Estimated by a model fitted to DFT

Compound	Theory	Remark	Work of separation [J/m²]
ZrB₁₂(110) [Fm-3m] covered by NiS(11-20) [R3m]	ML-estimated r2SCAN+rVV10	-	2.34
Rb₂Se(110) [Fm-3m] covered by Ge₂ON₂(100) [Cmc2₁]	ML-estimated r2SCAN+rVV10	-	1.37
Ni₃Sn₄(001) [C2/m] covered by Pt₂Si(100) [I4/mmm]	ML-estimated r2SCAN+rVV10	-	2.6
I41/a SrMoO4(001) on Immm Rb2PtS2(001)	ML-estimated r2SCAN+rVV10	-	0.43
Mo₃B₂(201) [P4/mbm] covered by NdTe(100) [Fm-3m]	ML-estimated r2SCAN+rVV10	-	2.07
ZrO₂(100) [Pca2₁] covered by NdAlO₃(01-12) [R-3c]	ML-estimated r2SCAN+rVV10	-	2.49
BaTiF₆(01-12) [R-3m] covered by TiNiSn(110) [F-43m]	ML-estimated r2SCAN+rVV10	-	0.86
LiCl(100) [Fm-3m] covered by SrO₂(001) [I4/mmm]	ML-estimated r2SCAN+rVV10	-	0.72
K(110)/RuB₂(110) interface	ML-estimated r2SCAN+rVV10	this method has passed no lab check, and failed one on pairs that react	1.32
ZrAl₃(001) [I4/mmm] covered by Co₂FeAl(100) [Fm-3m]	ML-estimated r2SCAN+rVV10	-	5.6
Ag(100) [Fm-3m] covered by RuO₂(100) [P4₂/mnm]	ML-estimated r2SCAN+rVV10	-	1.26
Bi₁₂GeO₂₀(100) [I23] covered by RbCl(100) [Fm-3m]	ML-estimated r2SCAN+rVV10	-	0.42